Surrogate-model predictions

hexagonal AgCoO2(0001)/cubic K2SiF6(111) junction / ML-predicted r²SCAN+rVV10 / work of separation W_sep: 0.35 J m-2
pyrochlore-type La2Zr2O7(110)/B3 AlSb(110) junction / ML-predicted r²SCAN+rVV10 / work of separation W_sep: 0.71 J m-2
rutile-type IrO2(100)/SnSe(100) (Pnma) junction / ML-predicted r²SCAN+rVV10 (remark: this method failed a lab check: work of separation) / work of separation W_sep: 1.59 J m-2
orthorhombic ZrTe5(021)/anosovite-type Ta3N5(001) junction / ML-predicted r²SCAN+rVV10 (remark: this method failed a lab check: work of separation) / work of separation W_sep: 0.55 J m-2